Approximate values: calculated results with some random noise added.

For reference, the approximate r²SCAN monovacancy formation energy for Si migration by the vacancy mechanism in Ta (Im-3m, bcc, on Ta's site, paired with a vacancy of Ta) is 3.09 eV.
The value we adopt for the approximate r²SCAN monovacancy formation energy of Pd migration by the vacancy mechanism in Ti (P63/mmc, hcp, on Ti's site, paired with a vacancy of Ti) is 2.32 eV.
We consider diffusion of Ti-site Ru via Ti vacancies in hcp Ti, for which the approximate r²SCAN monovacancy formation energy is about 2.20 eV.
For the monovacancy formation energy for diffusion of Al-site Ru via Al vacancies in fcc Al, the approximate r²SCAN value is 0.77 eV.
Our approximate r²SCAN estimate of the monovacancy formation energy for diffusion of Ag-site Ru via Ag vacancies in fcc Ag is about 0.5 eV.
Here the monovacancy formation energy for diffusion of Ir-site Sn via Ir vacancies in fcc Ir is given by approximate r²SCAN as 1.61 eV.
Based on approximate r²SCAN, the monovacancy formation energy for Pd migration by the vacancy mechanism in Au (Fm-3m, fcc, on Au's site, paired with a vacancy of Au) is estimated at about 0.43 eV.
